Neural-network predictions

ML-r2SCAN+rVV10 with HSE06 band edges predicts that Cu(110)/LaOCl(001) (remark: this method failed a lab check) has an electron barrier of 1.4 eV.
ML-r2SCAN+rVV10 with HSE06 band edges gives Ta2Ni(101)/tetragonal ZrO2(100) (remark: this method failed a lab check) an electron barrier of 1.3 eV.
ML-r2SCAN+rVV10 with HSE06 band edges predicts that ZrTe(10-10)/cubic ZnS(110) (remark: this method failed a lab check) has an electron barrier of 1.6 eV.
ML-r2SCAN+rVV10 with HSE06 band edges predicts that Cr2AlC(0001)/GaSe(0001) (P6_3/mmc) (remark: this method failed a lab check) has an electron barrier of 1.0 eV.
ML-r2SCAN+rVV10 with HSE06 band edges gives AlB2-type YSi2(10-11)/Ca4As2O(001) (remark: this method failed a lab check) an electron barrier of 0.8 eV.
ML-r2SCAN+rVV10 with HSE06 band edges predicts that RhSi(100)/AlGaN2(010) [wurtzite (10-10)] (remark: this method failed a lab check) has an electron barrier of 1.9 eV.
ML-r2SCAN+rVV10 with HSE06 band edges gives Co2MnSi(110)/CeO2(110) (remark: this method failed a lab check) an electron barrier of 0.7 eV.
ML-r2SCAN+rVV10 with HSE06 band edges gives P63/mmc Mg(0001) on P41212 MgAs4(100) (remark: this method failed a lab check) an electron barrier of 0.7 eV.